Machine-learning estimates, not calculations

estimated r²SCAN+rVV10 predicts that iridium oxide (100) (P42/mnm) grown on yttrium scandate (100) (Pnma) (remark: this method failed a lab check: work of separation) has an interface separation energy of 3 J/m^2.
estimated r²SCAN+rVV10 gives sodium(110) (Im-3m) grown on Co2MnGa(110) (Fm-3m) an interface separation energy of 1.4 J/m^2.
estimated r²SCAN+rVV10 gives gold(100) (Fm-3m) grown on indium(001) (I4/mmm) an interface separation energy of 2.1 J/m^2.
estimated r²SCAN+rVV10 predicts that Ni3Sn4(100) (C2/m) grown on TaRu(101) (P4/mmm) has an interface separation energy of 3.3 J/m^2.
estimated r²SCAN+rVV10 predicts that vanadium monoboride (001) (Cmcm) grown on Gd3BiO3(100) (C2/m) (remark: this method failed a lab check: work of separation) has an interface separation energy of 2.4 J/m^2.
estimated r²SCAN+rVV10 predicts that LuMg(110) (Pm-3m) grown on zinc tin antimonide (110) (I-42d) (remark: this method failed a lab check: work of separation) has an interface separation energy of 1.9 J/m^2.
estimated r²SCAN+rVV10 predicts that Nb3Si2(100) (P4/mbm) grown on Hf5Te4(110) (I4/m) has an interface separation energy of 2 J/m^2.
estimated r²SCAN+rVV10 gives vanadium diboride (10-12) (P6/mmm) grown on LiRhO2(10-14) (R-3m) (remark: this method failed a lab check: work of separation) an interface separation energy of 4.1 J/m^2.
estimated r²SCAN+rVV10 gives YCu5(0001) (P6/mmm) grown on molybdenum dioxide (100) (P21/c) an interface separation energy of 2.2 J/m^2.
estimated r²SCAN+rVV10 predicts that Ti3AlC(110) (Pm-3m) grown on Ru2B3(10-10) (P63/mmc) has an interface separation energy of 5.6 J/m^2.
estimated r²SCAN+rVV10 predicts that indium monoselenide (0001) (R3m) grown on barium zinc oxysulfide (110) (Cmcm) has an interface separation energy of 0.4 J/m^2.
estimated r²SCAN+rVV10 gives cesium hexachlorostannate (111) (Fm-3m) grown on hafnium disulfide (0001) (P-3m1) an interface separation energy of 0.2 J/m^2.
estimated r²SCAN+rVV10 gives pentavanadium trisilicide (100) (I4/mcm) grown on chromium(100) (Im-3m) an interface separation energy of 4 J/m^2.
estimated r²SCAN+rVV10 gives manganese aluminum (001) (P4/mmm) grown on Ti3AlC(111) (Pm-3m) an interface separation energy of 4.1 J/m^2.
estimated r²SCAN+rVV10 predicts that niobium nitride (100) (Fm-3m) grown on SrGa4O7(001) (C2/c) (remark: this method failed a lab check: work of separation) has an interface separation energy of 1.8 J/m^2.
estimated r²SCAN+rVV10 predicts that holmium monosulfide (100) (Fm-3m) grown on lithium chloride (100) (Fm-3m) (remark: this method failed a lab check: work of separation) has an interface separation energy of 0.5 J/m^2.
estimated r²SCAN+rVV10 gives Fm-3m Al(100) on Pmmn Ag3Sn(100) an interface separation energy of 1.8 J/m^2.
estimated r²SCAN+rVV10 predicts that palladium monotelluride (10-11) (P63/mmc) grown on Ti8C5(01-12) (R-3m) has an interface separation energy of 2.4 J/m^2.
estimated r²SCAN+rVV10 gives LaRu2(111) (Fd-3m) grown on Nb5N6(0001) (P63/mcm) an interface separation energy of 4.1 J/m^2.
estimated r²SCAN+rVV10 gives YAg(110) (Pm-3m) grown on sodium fluoride (100) (Fm-3m) (remark: this method failed a lab check: work of separation) an interface separation energy of 0.6 J/m^2.
estimated r²SCAN+rVV10 gives Pm-3n Nb3Au(110) on R-3m Ca2PI(10-14) (remark: this method failed a lab check: work of separation) an interface separation energy of 1.5 J/m^2.
estimated r²SCAN+rVV10 gives lanthanum monosulfide (100) (Fm-3m) grown on yttrium monosilicide (010) (Cmcm) an interface separation energy of 1 J/m^2.
estimated r²SCAN+rVV10 gives chromium(111) (Im-3m) grown on tantalum dioxide (110) (P42/mnm) an interface separation energy of 2.6 J/m^2.
estimated r²SCAN+rVV10 predicts that dimolybdenum boride (001) (I4/mcm) grown on strontium titanate (100) (Pm-3m) (remark: this method failed a lab check: work of separation) has an interface separation energy of 3.3 J/m^2.
estimated r²SCAN+rVV10 gives YNi2(100) (Fd-3m) grown on Ti2InN(0001) (P63/mmc) an interface separation energy of 3.8 J/m^2.
estimated r²SCAN+rVV10 predicts that barium hexafluorostannate (11-20) (R-3) grown on Cd2GeAs4(100) (Pnma) has an interface separation energy of 0.3 J/m^2.
estimated r²SCAN+rVV10 gives yttrium dodecaboride (110) (Fm-3m) grown on tin(101) (I41/amd) an interface separation energy of 1.8 J/m^2.
estimated r²SCAN+rVV10 predicts that tantalum diantimonide (20-1) (C2/m) grown on tungsten(110) (Pm-3n) has an interface separation energy of 3.1 J/m^2.
estimated r²SCAN+rVV10 gives lead(111) on top of hafnium disilicide (101) (remark: this method has passed no lab check, and failed one on pairs that react) a work of interfacial separation per unit area of 1.3 J/m^2.
estimated r²SCAN+rVV10 gives I4/mmm VNi3(001) on Pm-3n V3Ge(100) an interface separation energy of 5 J/m^2.
estimated r²SCAN+rVV10 gives molybdenum dioxide (010) (P21/c) grown on As2SO6(001) (P21212) (remark: this method failed a lab check: work of separation) an interface separation energy of 0.5 J/m^2.
estimated r²SCAN+rVV10 predicts that Hf5Si3(10-10) (P63/mcm) grown on germanium(100) (Fd-3m) (remark: this method failed a lab check: work of separation) has an interface separation energy of 2.8 J/m^2.